Estimates for ideal, clean interfaces

* hexagonal AlB₂(101̄2)/tetragonal Ti₅Se₄(110) stack: ML-r²SCAN+rVV10 separation work 1.3 J m-2
* hexagonal Hf₅Si₃(0001)/cubic ZrRh₃(100) stack: ML-r²SCAN+rVV10 separation work 5.5 J m-2
* cubic NdPt₂(110)/hexagonal Ti₃AlC₂(0001) stack: ML-r²SCAN+rVV10 separation work 4.1 J m-2
* Pm-3m ThRh3(100) on P63/mmc Nb2GaC(0001): ML-r²SCAN+rVV10 separation work 5.6 J m-2